Properties predicted by machine learning for possibly hypothetical materials (not calculations)

Q: What does ML-DFT-r2SCAN give for Cr3Fe4Ni3 (space group P42/nmc)?
A: The bulk modulus is 155 GPa.

Task: estimate the ML-DFT-r2SCAN result for the a-SiO2/a-HfO2 heterostructure with a ternary oxide interlayer of 50 cation% Al and 50 cation% Y (remark: a learned potential made the glass; this method failed a lab check; the HfO2 is largely crystalline).
Answer: threshold shift -0.171 V

Q: What does ML-DFT-r2SCAN give for Ni3PtGa4 (space group R3)?
A: The bulk modulus is 170 GPa.

Task: estimate the ML-DFT-r2SCAN result for NbSbSe (space group Immm).
Answer: phonon-limited resistivity at 300 K 82 μΩ cm

Q: What does ML-HSE06 with spin-orbit coupling where it matters, over all directions give for Sn2PbS3 (space group Fm-3m) (carriers: electrons)?
A: The mean electron effective mass is 0.166 m_e.

Q: What does ML-DFT-r2SCAN give for Ti2Nb3Sn2 (space group C2/m)?
A: The formation energy is -0.21 eV/atom.

Q: What does ML-r2SCAN+rVV10 with HSE06 band edges give for a rhombohedral InSe(0001)/Ga2AsP(100) [zincblende (110)] heterostructure, lattice match 4?
A: The valence offset (film less substrate) is -0.44 eV.

Q: What does ML-DFT-r2SCAN give for the (131) surface of Rb3YSc2O6 (space group C2/m)?
A: The surface energy is 0.52 J/m2.

Task: estimate the ML-DFT-HSE06 result for LaVO4 (space group I41/amd) (remark: without LO-TO splitting).
Answer: highest zone-center phonon frequency 905 cm-1

Task: estimate the ML-DFT-r2SCAN result for rhenium in copper at 700 K.
Answer: free energy of segregation to grain boundaries -0.26 eV

Q: What does ML-DFT-r2SCAN give for Ga24SnGe5O48 (space group P2/m)?
A: The static dielectric constant is 10.9.

Task: estimate the ML-r2SCAN+rVV10 result for CuInUS3 (space group Cmcm).
Answer: shear modulus 20.5 GPa

Task: estimate the ML-r2SCAN+U and HSE06 result for Sr2LaUO6 (space group P21/c).
Answer: static dielectric constant 20.7

Task: estimate the ML-DFT-r2SCAN result for Li3Zn4NbSe8 (space group P-4).
Answer: bulk modulus 40.6 GPa

Task: estimate the ML-DFT-r2SCAN result for a neutral vacancy on the scandium sublattice in LaSc3Al2 (space group Cmmm) (at the Sc-rich extreme).
Answer: formation energy 1.37 eV

Q: What does ML-DFT-r2SCAN give for HfCrP2 (space group R3m)?
A: The plasma frequency is 2.30 eV.